Machine-learning estimates, not calculations

ML-predicted r2SCAN+rVV10 gives TbZn(100) grown on In(001) an interfacial work of separation of 2.2 J m-2. ML-predicted r2SCAN+rVV10 gives CuTe(001) grown on NaRhO₂(0001) (remark: this method failed a lab check: work of separation) an interfacial work of separation of 0.6 J m-2. ML-predicted r2SCAN+rVV10 predicts that Mo₂B(001) grown on InBi(001) has an interfacial work of separation of 2.3 J m-2. ML-predicted r2SCAN+rVV10 predicts that Hf₃Ge₂(100) grown on GaAs(100) (remark: this method failed a lab check: work of separation) has an interfacial work of separation of 2.4 J m-2. ML-predicted r2SCAN+rVV10 gives Fd-3m NdMg2(110) on P4/mmm PdHg(110) an interfacial work of separation of 2.3 J m-2. ML-predicted r2SCAN+rVV10 gives Fddd Ag2SO4(011) on Cmcm Sr2Ta2O7(010) an interfacial work of separation of 1 J m-2. ML-predicted r2SCAN+rVV10 predicts that Zr₃Te(110) grown on MnGa(001) has an interfacial work of separation of 3.7 J m-2. ML-predicted r2SCAN+rVV10 gives a Ce(001) coating on NiSi(011) (remark: this method has passed no lab check, and failed one on pairs that react) an interfacial work of separation of 3.3 J m-2. ML-predicted r2SCAN+rVV10 predicts that I4/mmm TiH2(112) on Im-3m Nb(100) has an interfacial work of separation of 2.8 J m-2. ML-predicted r2SCAN+rVV10 gives Er(10-11) grown on TiO₂(110) (P4₂/mnm) (remark: this method failed a lab check: work of separation) an interfacial work of separation of 3.4 J m-2. ML-predicted r2SCAN+rVV10 gives Ir(110) grown on BaCO₃(001) (remark: this method failed a lab check: work of separation) an interfacial work of separation of 0.6 J m-2. ML-predicted r2SCAN+rVV10 gives ZrH₂(101) grown on ZrGe(010) an interfacial work of separation of 2.1 J m-2.